Machine-learning estimates, not calculations

[ML-estimated r²SCAN+rVV10] LaRh2(100)/Sr(0001): W_sep = 2 J m-2
[ML-estimated r²SCAN+rVV10] P-62m TaN(10-10) on R-3c InF3(11-20) (remark: this method failed a lab check: work of separation): W_sep = 2.78 J m-2
[ML-estimated r²SCAN+rVV10] NbGa3(101)/Sr(10-10): W_sep = 2.04 J m-2
[ML-estimated r²SCAN+rVV10] LiZn(111)/ZrS(001): W_sep = 0.76 J m-2
[ML-estimated r²SCAN+rVV10] Be2C(111)/Na2PtO2(011): W_sep = 0.77 J m-2
[ML-estimated r²SCAN+rVV10] hexagonal Co(0001)/hexagonal CdS(0001)B (remark: this method failed a lab check: work of separation): W_sep = 2.15 J m-2
[ML-estimated r²SCAN+rVV10] OsAl2(101)/SnS2(0001): W_sep = 1.84 J m-2
[ML-estimated r²SCAN+rVV10] interface between Be(0001) and Sr-terminated SrHfO3(101) (remark: this method failed a lab check: a work of adhesion's change between two substrates): W_sep = 1.25 J m-2
[ML-estimated r²SCAN+rVV10] P63/mcm Ti5Si3(0001) on R-3m Bi3Se4(0001): W_sep = 2.81 J m-2
[ML-estimated r²SCAN+rVV10] Ru2Si(100)/YGa2(0001): W_sep = 4.17 J m-2
[ML-estimated r²SCAN+rVV10] Zr(0001) on SrVO3(110) (cubic perovskite structure) (remark: this method has passed no lab check, and failed one on pairs that react): W_sep = 3.1 J m-2
[ML-estimated r²SCAN+rVV10] SiC2N4(100)/YF3(010): W_sep = 0.63 J m-2
[ML-estimated r²SCAN+rVV10] Zr(0001) on PdSi(111) (MnP structure) (remark: this method has passed no lab check, and failed one on pairs that react): W_sep = 3.9 J m-2
[ML-estimated r²SCAN+rVV10] I41/amd YVO4(110) on P63/m Ba4Ta2O9(0001): W_sep = 0.84 J m-2
[ML-estimated r²SCAN+rVV10] F-43m GaP(111)B on I-42d CuPN2(100): W_sep = 1.99 J m-2
[ML-estimated r²SCAN+rVV10] Im-3m W(110) on Fm-3m Li2Te(110) (remark: this method failed a lab check: work of separation): W_sep = 1.39 J m-2
[ML-estimated r²SCAN+rVV10] Ti2GaN(0001)/tetragonal MoO2(001): W_sep = 3.92 J m-2
[ML-estimated r²SCAN+rVV10] Ni3S2(10-11)/KLaTe2(11-20) (remark: this method failed a lab check: work of separation): W_sep = 0.75 J m-2
[ML-estimated r²SCAN+rVV10] P-3m1 TiTe2(0001) on F-43m ZnS(111)A (remark: this method failed a lab check: work of separation): W_sep = 0.29 J m-2
[ML-estimated r²SCAN+rVV10] AuZn(100)/CsBr(110) (remark: this method failed a lab check: work of separation): W_sep = 0.42 J m-2
[ML-estimated r²SCAN+rVV10] Fm-3m ThGe(100) on Pm-3m YZn(100): W_sep = 2.05 J m-2
[ML-estimated r²SCAN+rVV10] CuAl(10-1)/TaIr3(100): W_sep = 5.31 J m-2
[ML-estimated r²SCAN+rVV10] Ta4N5(100)/ScVO4(100) (remark: this method failed a lab check: work of separation): W_sep = 2.12 J m-2
[ML-estimated r²SCAN+rVV10] CoGa3(001)/TiC(100): W_sep = 2.38 J m-2